| compound | functional | remark | result |
|---|---|---|---|
| interface of In0.4375Al0.5625As0.8125P0.1875 with InAs0.8125P0.1875, strained to InP0.6875Sb0.3125 (001) | ML-HSE06 with spin–orbit coupling | this method failed a lab check | conduction band offset of InAs0.8125P0.1875 with respect to In0.4375Al0.5625As0.8125P0.1875 -0.7 eV |
| interface of Si with Si0.0625Ge0.84375Sn0.09375, strained to Ge0.9Sn0.1 (001) | ML-HSE06 with spin–orbit coupling | this method failed a lab check | conduction band offset of Si0.0625Ge0.84375Sn0.09375 with respect to Si 0.7 eV |
| GaAs0.8125Sb0.1875/Al0.0625Ga0.9375As0.5625Sb0.4375 on InP(001) | ML-HSE06 with spin–orbit coupling | this method failed a lab check | conduction band offset of Al0.0625Ga0.9375As0.5625Sb0.4375 with respect to GaAs0.8125Sb0.1875 0.2 eV |
| interface of Si0.65625Ge0.34375 with Si0.8125Ge0.125Sn0.0625, strained to Ge (001) | ML-HSE06 with spin–orbit coupling | this method failed a lab check | conduction band offset of Si0.8125Ge0.125Sn0.0625 with respect to Si0.65625Ge0.34375 0.0 eV |
| interface of In0.25Al0.0625Ga0.6875As with GaAs, strained to GaAs (001) | ML-HSE06 with spin–orbit coupling | this method failed a lab check | conduction band offset of GaAs with respect to In0.25Al0.0625Ga0.6875As 0.2 eV |
| interface of In0.25Ga0.75As0.625P0.375 with In0.6875Ga0.3125As0.5P0.5, strained to InP (001) | ML-HSE06 with spin–orbit coupling | this method failed a lab check | conduction band offset of In0.6875Ga0.3125As0.5P0.5 with respect to In0.25Ga0.75As0.625P0.375 -0.1 eV |
| interface of AlSb with In0.5625Al0.4375As, strained to InAs (001) | ML-HSE06 with spin–orbit coupling | this method failed a lab check | conduction band offset of In0.5625Al0.4375As with respect to AlSb -0.8 eV |
| In0.8125Ga0.1875As0.75P0.25/Al0.1875Ga0.8125As0.75P0.25 on GaAs(001) | ML-HSE06 with spin–orbit coupling | this method failed a lab check | conduction band offset of Al0.1875Ga0.8125As0.75P0.25 with respect to In0.8125Ga0.1875As0.75P0.25 0.7 eV |
| interface of In0.1875Ga0.8125As0.3125Sb0.6875 with In0.8125Al0.1875As, strained to InP (001) | ML-HSE06 with spin–orbit coupling | this method failed a lab check | conduction band offset of In0.8125Al0.1875As with respect to In0.1875Ga0.8125As0.3125Sb0.6875 -0.4 eV |
| interface of In0.9375Al0.0625Sb with Al0.9375Ga0.0625Sb, strained to In0.3125Ga0.6875Sb (001) | ML-HSE06 with spin–orbit coupling | this method failed a lab check | conduction band offset of Al0.9375Ga0.0625Sb with respect to In0.9375Al0.0625Sb 0.6 eV |
| interface of MgSe0.125Te0.875 with CdSe0.8125Te0.1875, strained to GaSb (001) | ML-HSE06 with spin–orbit coupling | this method failed a lab check | conduction band offset of CdSe0.8125Te0.1875 with respect to MgSe0.125Te0.875 -1.5 eV |
| Al0.0625Ga0.9375As0.5625Sb0.4375/In0.25Ga0.75As0.75Sb0.25 on InAs(110) | ML-HSE06 with spin–orbit coupling | this method failed a lab check | conduction band offset of In0.25Ga0.75As0.75Sb0.25 with respect to Al0.0625Ga0.9375As0.5625Sb0.4375 -0.2 eV |
| interface of In0.75Ga0.25P with In0.5Al0.5As0.3125P0.6875, strained to GaAs (001) | ML-HSE06 with spin–orbit coupling | this method failed a lab check | conduction band offset of In0.5Al0.5As0.3125P0.6875 with respect to In0.75Ga0.25P 0.3 eV |
| interface of Si0.28125Ge0.71875 with Si0.90625Ge0.09375, strained to Ge (001) | ML-HSE06 with spin–orbit coupling | this method failed a lab check | conduction band offset of Si0.90625Ge0.09375 with respect to Si0.28125Ge0.71875 -0.6 eV |
| interface of In0.125Al0.875As0.4375Sb0.5625 with In0.5625Al0.4375As0.6875Sb0.3125, strained to InP (001) | ML-HSE06 with spin–orbit coupling | this method failed a lab check | conduction band offset of In0.5625Al0.4375As0.6875Sb0.3125 with respect to In0.125Al0.875As0.4375Sb0.5625 -0.4 eV |
| interface of Al0.75Ga0.25As0.9375P0.0625 with Al0.3125Ga0.6875As0.75P0.25, strained to Hg0.25Zn0.75Se (001) | ML-HSE06 with spin–orbit coupling | this method failed a lab check | conduction band offset of Al0.3125Ga0.6875As0.75P0.25 with respect to Al0.75Ga0.25As0.9375P0.0625 0.0 eV |